# Surrogate-model predictions for possibly hypothetical materials (not simulated directly)

Crystal	Space group	Method	Shear modulus [GPa]
Zr9V7N24	R-3c, no. 167	ML-r²SCAN	91
ScNbSn2	Pmn2_1, no. 31	ML-r2SCAN+rVV10	46.1
Ag5SbSe4	Cmc2_1, no. 36	ML-r²SCAN	11.1
VRuNi6	Fm-3m, no. 225	ML-r²SCAN	111
HfVCo4	F-43m, no. 216	ML-r²SCAN	76
ScNiIn5	P4/mmm, no. 123	ML-r²SCAN	27.2
Y14Al6Cu2Ge2Te11	P4/mmm, no. 123	ML-r²SCAN	38.4
Cd2Re2Ni2O11	C2/m	ML-r2SCAN+U	32.2